Approximate values from a learned model for possibly hypothetical materials (not simulated directly).

* orthorhombic Ca₄In₃Mg₂Mo₁₅Zn₃₅ [#59]: ML-DFT-r2SCAN interband ε2 (5 eV) 9
* Rb8CoO6 [P-1]: ML-r2SCAN+U and HSE06 strongest infrared line 526 cm-1
* tetragonal As₂Co₄Sb₂Ti₃ [#121]: ML-DFT-r2SCAN longitudinal sound speed 5.9 km/s
* Mg9In14GeS32 [P1]: ML-DFT-r2SCAN density 3.7 g/cm³